Estimates, from a fitted model

# ML-estimated incompressibility [GPa]
SbTe | 38.0
Ag3AlCl6 | 23.4
In0.5228Nb3Te4Ga0.0162 | 74
Ni2NbO4 | 176
Sc3C2 | 113
NaAgN2O6 (P21/c) | 25.8
ReAs2 (Pnnm, No. 58) | 171
Cr2CoS2O8 | 75
Rb2SeBr6 | 16.1
Mn2Os2O7 | 174
BiC2 | 51
YbAlAg15Bi3O15 | 64
InCl3O9 | 18.9
PdC | 170
Tc0.6Ru0.4 | 294
Pd0.4Cu0.6 | 156
PTl | 55
Ta0.5Pd0.5B | 280
PAg(IO4)2 | 38.8
P4H4BrNO6 (P6/mmm, No. 191) | 18.6
Sb6.36Te0.64Mo3 | 113
Zr3N | 139
Sr3Ga2N4 (P21/c, No. 14) | 95
Mg6P7 | 61
P3W2 (P63/mmc, No. 194) | 217
Ca2CoRuO6 | 156
Ga2Sb (P4/nmm) | 55
CrSI | 18.7
Rb2MgH4 | 17.8
GdO3As2 (C2/m, No. 12) | 78
MgSiP2Yb0.0194Li0.0006O0.03 | 81
BaAg2SrV2O8 (P-1, No. 2) | 67